According to ML-r²SCAN and r²SCAN+rVV10, SrBiSe2F in P4/nmm has an electronic permittivity of 14.6. At the ML-r2SCAN meta-GGA level, BeCdGe₂P₄ in No. 82 shows an electronic permittivity of 10.4. According to ML-r2SCAN meta-GGA, MgAlH₅ in No. 20 has an electronic permittivity by r2SCAN of 3.82. At the ML-r2SCAN meta-GGA level, cesium ditungstate (Cs₂W₂O₇) in No. 2 shows an electronic permittivity of 2.96. According to ML-r2SCAN meta-GGA, Sr₂SbO₄Br in No. 57 has an electronic permittivity by r2SCAN of 3.26. At the ML-r²SCAN and HSE06 level, Ag₂ZnF₄ in No. 227 shows an electronic permittivity of 2.61. According to ML-r2SCAN meta-GGA, Cs₇BaSn₂Sb₇S₂₅ in No. 71 has an electronic permittivity by r2SCAN of 5.16. According to ML-HSE06 hybrid DFT, TiTaVO₆ in No. 109 has an electronic permittivity of 5.37. At the ML-HSE06 hybrid DFT level, Ba8LuAs7S12O8 in I-4 shows an electronic permittivity of 4.67. According to ML-r2SCAN meta-GGA, In₅As₃Se₃ in No. 8 has an electronic permittivity by r2SCAN of 9.2. According to ML-r2SCAN meta-GGA, ScHfPt2SnBi in P-4m2 has an electronic permittivity by r2SCAN of 17.4. According to ML-PBE0, SrCd₅O₆ in No. 12 has an electronic permittivity of 4.66. According to ML-r2SCAN meta-GGA, Mg₃Be₃Ga₄Te₁₂ in No. 1 has an electronic permittivity of 7.45. At the ML-r2SCAN meta-GGA level, Mg₂In₃GaO₈ in No. 12 shows an electronic permittivity of 3.73. According to ML-r²SCAN+rVV10 and HSE06, Na₄ZrVAgCl₈ in No. 139 has an electronic permittivity of 3.26. At the ML-HSE06 hybrid DFT level, Ba₃Ca₂Mo₄P₂O₂₂ in No. 14 shows an electronic permittivity of 3.17. At the ML-r²SCAN+rVV10 and HSE06 level, C₁₂H₁₄CuI₄O₅ in No. 5 shows an electronic permittivity of 3.23. According to ML-r2SCAN meta-GGA, Na₂Ca₃Ti₃O₁₀ in No. 15 has an electronic permittivity of 4.10. At the ML-r2SCAN meta-GGA level, CdIrO2Br in Amm2 shows an electronic permittivity of 5.99. According to ML-HSE06 hybrid DFT, NaAl₂(OH)₆Cl in No. 193 has an electronic permittivity of 2.34. According to ML-HSE06 hybrid DFT, MnLaTi(VO₄)₃ in No. 19 has an electronic permittivity of 4.27. According to ML-r2SCAN meta-GGA, TlInSn₂Br₆ in No. 146 has an electronic permittivity by r2SCAN of 4.68. At the ML-HSE06 hybrid DFT level, LaBiSnO₆ in No. 163 shows an electronic permittivity of 3.97. According to ML-r2SCAN meta-GGA, K₃TbSi₂O₇ in No. 193 has an electronic permittivity of 2.65. At the ML-HSE06 hybrid DFT level, Li3SrCrN3 in R-3 shows an electronic permittivity of 5.76. At the ML-HSE06 hybrid DFT level, terbium(III) selenide (Tb₂Se₃) in No. 70 shows an electronic permittivity of 6.24. According to ML-r2SCAN meta-GGA, Ta2Bi5Sb3O20 in Pnc2 has an electronic permittivity of 5.15. According to ML-r²SCAN and r²SCAN+rVV10, MgTe2O5 in C2/c has an electronic permittivity of 4.29. According to ML-r2SCAN meta-GGA, SrBi₄ZnO₁₂ in No. 11 has an electronic permittivity of 5.33. At the ML-r²SCANh level, Mg3BaSe4 in Pmn21 shows an electronic permittivity of 4.26. At the ML-HSE06 hybrid DFT level, Cs₂Y₄Ge₃Se₂O₁₉ in No. 220 shows an electronic permittivity of 3.31. According to ML-r2SCAN meta-GGA, CeSi₆SnO₁₆ in No. 9 has an electronic permittivity of 2.71.